| Formula | Space group | Method | Lowest plasma frequency [eV] |
|---|---|---|---|
| Li$_3$Cu$_3$Ag | P$\bar{6}$m2, no. 187 | ML-r²SCAN | 5.65 |
| monoclinic PbBa2GeN | P2_1/m, monoclinic | ML-r2SCAN+rVV10 | 0.71 |
| HoMn$_8$Si$_{13}$Ni$_{16}$ | R3, no. 146 | ML-r²SCAN | 1.53 |
| CaRhIn$_2$B$_2$ | P$\bar{3}$m1, no. 164 | ML-r²SCAN | 2.63 |
| Ca$_4$PdNi$_3$ | Pmm2, no. 25 | ML-r²SCAN | 1.94 |
| Cu2Ge2Te3 | C2221 | ML-r2SCAN+rVV10 | 0.49 |
| Sr$_2$Ni$_5$Al$_3$ | P1, no. 1 | ML-r²SCAN | 1.99 |
| Zr$_2$Se$_3$ | P2$_1$/m, no. 11 | ML-r²SCAN | 0.58 |
| V$_2$W$_4$Pt$_3$C$_3$ | C2/c, no. 15 | ML-r²SCAN | 3.20 |
| Nb4Fe2Zn3 | Amm2 | ML-r²SCAN | 1.73 |
| Ca$_2$Zn$_{15}$InCu$_{12}$ | P$\bar{6}$, no. 174 | ML-r²SCAN | 4.46 |
| Sc4Mg2In5 | P2/m | ML-r²SCAN | 2.67 |